Estimated by a model fitted to DFT

Compound & Method & Remark & Interfacial work of separation [J/m^2] \\
\hline
Fm-3m Cu(110) on R-3m RbLuS2(10-14) & estimated r2SCAN+rVV10 & this method failed a lab check: work of separation & 0.91 \\
Pt(110) deposited on RuGa2(010) & estimated r2SCAN+rVV10 & this method failed a lab check: work of separation & 3.91 \\
AgAlTe2(103) deposited on hexagonal MoS2(0001) & estimated r2SCAN+rVV10 & - & 0.22 \\
FeAl3Si2(100) deposited on NdSe(100) & estimated r2SCAN+rVV10 & - & 1.43 \\
SrSn(001) deposited on tetragonal YSi2(101) & estimated r2SCAN+rVV10 & - & 1.14 \\
SnSe(100) (Pnma) deposited on Pr2O2Te(101) & estimated r2SCAN+rVV10 & - & 0.59 \\
rock-salt NbN(100) deposited on Pt2Si(112) & estimated r2SCAN+rVV10 & - & 2.28 \\
Ta(110) deposited on GdScO3(100) & estimated r2SCAN+rVV10 & this method failed a lab check: work of separation & 2.41 \\
Ru(0001) deposited on ZnSe(100) & estimated r2SCAN+rVV10 & this method failed a lab check: work of separation & 2.14 \\
Pm-3m HfRu(110) on P63/mmc Ti(10-11) & estimated r2SCAN+rVV10 & - & 4.54 \\
Sr3BiN(100) deposited on t-ZrO2(100) & estimated r2SCAN+rVV10 & - & 1.45 \\
Ag(001) on LiCl(001) (rock salt structure) & estimated r2SCAN+rVV10 & this method failed a lab check: a work of adhesion's change between two substrates & 0.38 \\
hexagonal CuAlO2(10-10) deposited on Cu2ZnSnS4(100) & estimated r2SCAN+rVV10 & - & 0.82 \\
P-3m1 Ti2O(0001) on Pm-3m Ba3SnO(110) & estimated r2SCAN+rVV10 & - & 1.27 \\
P4/mmm CoPt(001) on I-4 Zr3Te(110) & estimated r2SCAN+rVV10 & - & 5.02 \\
Pm-3m MgPd(110) on Pm-3m LaZn(111) & estimated r2SCAN+rVV10 & - & 2.13 \\
TiB(101) deposited on IrO2(110) & estimated r2SCAN+rVV10 & - & 5.61 \\
Sc2C(0001) deposited on LaAsTe(001) & estimated r2SCAN+rVV10 & this method failed a lab check: work of separation & 1.68 \\
ScGe(111) deposited on Nb3S4(11-20) & estimated r2SCAN+rVV10 & - & 1.36 \\
hexagonal YSi2(11-20) deposited on Cd(0001) & estimated r2SCAN+rVV10 & - & 0.98 \\
ScSe(100) deposited on Co2FeAl(110) & estimated r2SCAN+rVV10 & - & 2.27 \\
Co2MnSi(110) deposited on BaZrO3(100) & estimated r2SCAN+rVV10 & this method failed a lab check: work of separation & 1.14 \\
Cr2AlC(0001) deposited on HfS2(0001) & estimated r2SCAN+rVV10 & this method failed a lab check: work of separation & 1.69 \\
MoO2(010) (tugarinovite structure) covered by TiAl(101) & estimated r2SCAN+rVV10 & this method has passed no lab check, and failed one on pairs that react & 3.61 \\